According to ML-r2SCAN, amorphous In77Ga13Sb10 oxide (remark: a learned potential made the glass) has a DC dielectric constant of 16.

At the ML-r2SCAN level, melt-quenched amorphous tellurium tin gallium zinc oxide (Sn/(Te+Sn+Ga+Zn) = 0.3, Ga/(Te+Sn+Ga+Zn) = 0.21, Zn/(Te+Sn+Ga+Zn) = 0.15) (remark: a learned potential made the glass) shows a DC dielectric constant of 15.

At the ML-r2SCAN level, amorphous Zn33Ga31Ge25W11 oxide (remark: a learned potential made the glass) shows a DC dielectric constant of 11.

At the ML-r2SCAN level, melt-quenched amorphous AlHfON (37.3 at.% Al, 5.6 at.% Hf, 37.1 at.% O and 20 at.% N) (remark: a learned potential made the glass) shows a DC dielectric constant of 11.

At the ML-r2SCAN level, melt-quenched amorphous aluminum magnesium hafnium oxide (Mg/(Al+Mg+Hf) = 0.23, Hf/(Al+Mg+Hf) = 0.07) (remark: a learned potential made the glass) shows a DC dielectric constant of 10.

At the ML-r2SCAN level, amorphous S53Al26Si21 oxide (remark: a learned potential made the glass) shows a DC dielectric constant of 4.6.

According to ML-r2SCAN, melt-quenched amorphous Se-Si-Mg (27 at.% Si and 6 at.% Mg, balance Se) (remark: a learned potential made the glass) has a DC dielectric constant of 6.2.

At the ML-r2SCAN level, melt-quenched amorphous lanthanum aluminum niobium oxide (Al/(La+Al+Nb) = 0.32, Nb/(La+Al+Nb) = 0.3) (remark: a learned potential made the glass) shows a DC dielectric constant of 19.

According to ML-r2SCAN, melt-quenched amorphous AlZrON (38.5 at.% Al, 5.7 at.% Zr, 29 at.% O and 26.8 at.% N) (remark: a learned potential made the glass) has a DC dielectric constant of 12.

According to ML-r2SCAN, amorphous Ti57La43 oxide (remark: a learned potential made the glass) has a DC dielectric constant of 26.

At the ML-r2SCAN level, melt-quenched amorphous S-Si-Te (23 at.% Si and 12 at.% Te, balance S) (remark: a learned potential made the glass) shows a DC dielectric constant of 6.4.

At the ML-r2SCAN level, melt-quenched amorphous Si:H (28 at.% H, mass density 1.827 g cm⁻³) (remark: a learned potential made the glass) shows a DC dielectric constant of 10.

According to ML-r2SCAN, melt-quenched amorphous ITZO (Zn:Sn:In = 37:35:28) (remark: a learned potential made the glass) has a DC dielectric constant of 15.

According to ML-r2SCAN, melt-quenched amorphous tantalum lanthanum niobium oxide (La/(Ta+La+Nb) = 0.33, Nb/(Ta+La+Nb) = 0.09) (remark: a learned potential made the glass) has a DC dielectric constant of 20.

At the ML-r2SCAN level, melt-quenched amorphous hafnium yttrium silicon oxide (Y/(Hf+Y+Si) = 0.29, Si/(Hf+Y+Si) = 0.2) (remark: a learned potential made the glass) shows a DC dielectric constant of 16.

According to ML-r2SCAN, melt-quenched amorphous aluminum hafnium oxide (Hf/(Al+Hf) = 0.31) (remark: a learned potential made the glass) has a DC dielectric constant of 12.

At the ML-r2SCAN level, melt-quenched amorphous AlSiHfON (22.6 at.% Al, 15.1 at.% Si, 4.2 at.% Hf, 29.7 at.% O and 28.5 at.% N) (remark: a learned potential made the glass) shows a DC dielectric constant of 10.

At the ML-r2SCAN level, melt-quenched amorphous Se-As-Sb-Ge (38 at.% As, 9 at.% Sb and 6 at.% Ge, balance Se) (remark: a learned potential made the glass) shows a DC dielectric constant of 13.

According to ML-r2SCAN, melt-quenched amorphous silicon scandium lutetium hafnium oxide (Sc/(Si+Sc+Lu+Hf) = 0.37, Lu/(Si+Sc+Lu+Hf) = 0.13, Hf/(Si+Sc+Lu+Hf) = 0.11) (remark: a learned potential made the glass) has a DC dielectric constant of 11.

According to ML-r2SCAN, melt-quenched amorphous zirconium aluminum magnesium oxide (Al/(Zr+Al+Mg) = 0.4, Mg/(Zr+Al+Mg) = 0.19) (remark: a learned potential made the glass) has a DC dielectric constant of 15.

At the ML-r2SCAN level, melt-quenched amorphous silicon barium oxide (Si0.76Ba0.24O1.76) (remark: a learned potential made the glass) shows a DC dielectric constant of 6.9.

At the ML-r2SCAN level, amorphous Si63Ni21Ta16 oxide (remark: a learned potential made the glass) shows a DC dielectric constant of 6.1.

According to ML-r2SCAN, melt-quenched amorphous S-Ge-Hf (26 at.% Ge and 20 at.% Hf, balance S) (remark: a learned potential made the glass) has a DC dielectric constant of 16.

According to ML-r2SCAN, melt-quenched amorphous Hf/Ge-doped ZrO2 (8 cation % Hf and 5 cation % Ge) (remark: a learned potential made the glass) has a DC dielectric constant of 23.

According to ML-r2SCAN, amorphous Zr61Hf29Mo10 oxide (remark: a learned potential made the glass) has a DC dielectric constant of 22.

According to ML-r2SCAN, melt-quenched amorphous silicon magnesium bismuth oxide (Mg/(Si+Mg+Bi) = 0.29, Bi/(Si+Mg+Bi) = 0.08) (remark: a learned potential made the glass) has a DC dielectric constant of 6.6.

At the ML-r2SCAN level, amorphous Sn86Zr14 oxide (remark: a learned potential made the glass) shows a DC dielectric constant of 15.

At the ML-r2SCAN level, melt-quenched amorphous tantalum tellurium scandium oxide (Te/(Ta+Te+Sc) = 0.21, Sc/(Ta+Te+Sc) = 0.04) (remark: a learned potential made the glass) shows a DC dielectric constant of 19.

According to ML-r2SCAN, melt-quenched amorphous tantalum silicon aluminum oxide (Si/(Ta+Si+Al) = 0.24, Al/(Ta+Si+Al) = 0.06) (remark: a learned potential made the glass) has a DC dielectric constant of 12.

According to ML-r2SCAN, melt-quenched amorphous indium silicon tin magnesium oxide (Si/(In+Si+Sn+Mg) = 0.33, Sn/(In+Si+Sn+Mg) = 0.2, Mg/(In+Si+Sn+Mg) = 0.09) (remark: a learned potential made the glass) has a DC dielectric constant of 11.

According to ML-r2SCAN, amorphous Zn42Ga24Nb21Fe13 oxide (remark: a learned potential made the glass) has a DC dielectric constant of 16.

At the ML-r2SCAN level, melt-quenched amorphous silicon titanium aluminum oxide (Ti/(Si+Ti+Al) = 0.24, Al/(Si+Ti+Al) = 0.15) (remark: a learned potential made the glass) shows a DC dielectric constant of 6.2.